Calculated results with some random noise added

Formula & System & Method & Result \\
\hline
rhombohedral TaLiO$_{3}$ & interstitial manganese ($\mathrm{Mn_{i}}$) diffusion, q = +2, unpaired electrons: 5 & approximate r²SCAN & three-dimensional migration energy 2.02 eV \\
CdTe & interstitial boron ($\mathrm{B_{i}}$) diffusion, q = +3 & approximate r²SCAN & three-dimensional migration energy 0.3 eV \\
orthorhombic YF$_{3}$ & interstitial helium ($\mathrm{He_{i}}$) diffusion, q = 0 & approximate r²SCAN & migration barrier along [0 1 0] 0.42 eV \\
monoclinic HfO$_{2}$ & lanthanum–vacancy pair moving on the hafnium sublattice, q = -5 & approximate HSE06 & migration barrier along [0 0 1] 3.11 eV \\